At the ML-RPBE level, the Hf7Mn7SiNi14As7 (103) surface (space group P4/mmm, no. 123) shows an adsorption energy of O by RPBE of -1.91 eV.
At the ML model of the study of adsorption in HSE06+D4 (starting from r2SCAN's structures) level, the Ag2GaGe (110) surface (space group Pnma, no. 62) shows an adsorption energy of S by HSE06+D4 of -0.80 eV.
According to ML-RPBE, the Ir3Fe2In13Zr2Sr3 (112) surface (space group Pmm2, no. 25) has an adsorption energy of O by RPBE of -1.14 eV.
At the ML-DFT-r2SCAN level, the (310) surface of HfC4N5 (space group I4/m) shows an adsorption energy of H by r2SCAN of -0.28 eV.
According to an ML model of the study of adsorption in HSE06 (starting from r2SCAN+rVV10's structures), the Al13Tl3S21 (11-1) surface (space group Cm, no. 8) has an adsorption energy of S by HSE06 of 0.13 eV.
According to ML-RPBE, the (0001) surface of Sc5In2 (space group R-3m) has an adsorption energy of H by RPBE of -0.95 eV.
At the ML model of the study of adsorption in HSE06 (starting from r2SCAN+rVV10's structures) level, the (001) surface of CaPt3Ga (space group P42/nmc) shows an adsorption energy of CO by HSE06 of -1.87 eV.
At the ML-RPBE level, the Zn (111) surface (space group Fm-3m, no. 225) shows an adsorption energy of OH by RPBE of 0.30 eV.
At the ML-RPBE level, the Co3Sc4Li (100) surface (space group I4/mmm, no. 139) shows an adsorption energy of S by RPBE of -3.40 eV.
According to ML-BEEF-vdW, on RPBE's structures, the (110) surface of Al2Cu3Pd15 (space group I41md) has an adsorption energy of S by BEEF-vdW of -1.55 eV.
At the ML-RPBE level, the Al4PdBa (010) surface (space group Cmcm, no. 63) shows an adsorption energy of H by RPBE of -0.32 eV.
At the ML model of the study of adsorption in HSE06+D4 (starting from r2SCAN's structures) level, the ZnIrTb2 (001) surface (space group P21/m, no. 11) shows an adsorption energy of CO by HSE06+D4 of -2.04 eV.